Surrogate-model predictions

compound; theory; remark; W_sep [J/m²]
cubic Yb (100)/tetragonal CoSn2 (110) junction; estimated r2SCAN+rVV10; -; 2.11
P42/mnm IrO2(101) on P63/mmc PtSb(10-10); estimated r2SCAN+rVV10; -; 1.21
D03 LaMg3 (111)/Td-WTe2 (001) junction; estimated r2SCAN+rVV10; -; 1.16
orthorhombic CoB (001)/M-LiTa3O8 (010) junction; estimated r2SCAN+rVV10; this method failed a lab check: work of separation; 1.8
CsCl-type PrCd (111)/cubic Pd3Sn (111) junction; estimated r2SCAN+rVV10; -; 2.77
antifluorite K2Te (111)/hexagonal CdS (11-20) junction; estimated r2SCAN+rVV10; -; 0.44
body-centered tetragonal In (110)/hexagonal MoS2 (0001) junction; estimated r2SCAN+rVV10; this method failed a lab check: work of separation; 0.41
tetragonal V3B2 (110)/rhombohedral BiI3 (01-12) junction; estimated r2SCAN+rVV10; this method failed a lab check: work of separation; 2.62
Fd-3m HfMo2(100) on Pm-3m LuMg(100); estimated r2SCAN+rVV10; -; 4.25
tetragonal InBi (001)/fcc Au (110) junction; estimated r2SCAN+rVV10; -; 1.21
L12 ThRh3 (100)/rhombohedral Sr2NI (0001) junction; estimated r2SCAN+rVV10; this method failed a lab check: work of separation; 1.17
P-3m1 Ti2O(0001) on P63/mcm Zr5Si3(0001); estimated r2SCAN+rVV10; -; 4.06
cubic YMg (100)/cubic AgBr (100) junction; estimated r2SCAN+rVV10; this method failed a lab check: work of separation; 2.35
2H-AgAlO2 (11-20)/orthorhombic Na2PtO2 (011) junction; estimated r2SCAN+rVV10; -; 1.12
cubic Ta3Al2C (110)/orthorhombic BaTiO3 (010) junction; estimated r2SCAN+rVV10; this method failed a lab check: work of separation; 2.02
hexagonal PdTe (10-11)/orthorhombic SrCaGe (001) junction; estimated r2SCAN+rVV10; this method failed a lab check: work of separation; 1.51
cubic ScSe (100)/tetragonal Sr2TiO4 (001) junction; estimated r2SCAN+rVV10; this method failed a lab check: work of separation; 1.66
tetragonal Zr2Si (101)/orthorhombic ZnGeN2 (010) junction; estimated r2SCAN+rVV10; this method failed a lab check: work of separation; 2.99
A15 Nb3Te (111)/AuCu3-type TmIn3 (111) junction; estimated r2SCAN+rVV10; -; 2.56
L21 Co2FeAl (110)/monoclinic Bi2In4S9 (100) junction; estimated r2SCAN+rVV10; this method failed a lab check: work of separation; 1.34
hexagonal Ru2B3 (10-10)/tetragonal Mo3B2 (100) junction; estimated r2SCAN+rVV10; -; 5.11
fcc Pd (111)/tetragonal Ni2B (211) junction; estimated r2SCAN+rVV10; -; 4.27
Ag (111) deposited on VSi-terminated V3Si (001); estimated r2SCAN+rVV10; this method has passed no lab check, and failed one on pairs that react; 2.61
bcc Na (100)/hexagonal AuSn (10-11) junction; estimated r2SCAN+rVV10; -; 1.51